Estimates, from a fitted model

For each compound: ML-estimated band gap [electron-volts]; ML-estimated thermal conductivity [W/(m K)]; ML-estimated shear modulus G [gigapascals]; ML-estimated mean atomic volume [Å³]; ML-estimated formation enthalpy [eV/at.]
Zn(YS₂)₂, 2.8 3.1 28 24 -1.99
ZnCdGeS₄, 3.1 1.9 22 22 -0.73
KSnAgS₃, 2.2 0.57 12 26 -0.71
CdMnSe₂O₆, 3.9 1.7 23 14.5 -1.32
Li₀.₉₅Ba₀.₀₅Ge₁.₉₅Ga₀.₀₅N₃, 3.8 13 90 11.5 -0.51
Ba2CuMoPbO7, 1.9 1.5 39 15.1 -2.21
Ti₂VO₅, 0.14 4.0 76 10.5 -3.04
CsEuTaW₂O₁₀, 2.7 1.9 47 14.9 -2.74
Na₂ZnSiS₄, 3.8 1.4 16 21 -1.17
Rb3.76Cs0.24SnO4, 3.4 0.9 12 23 -1.74
Cs0.23Rb0.77SnI3, 1.5 0.30 7.0 43 -0.98
NaBeP, 2.1 15 37 17.2 -0.57
K₂Si₄H₇N₆, 5.4 4.6 24 12.1 -0.70
Ho₀.₂Bi₀.₈Br₃, 2.6 0.34 7.1 35 -0.99
Cs₂ZrO₆, 4.6 1.1 15 18.6 -1.83
Cs₂SnI₅.₁₈Br₀.₈₂, 1.3 0.36 5.3 43 -1.12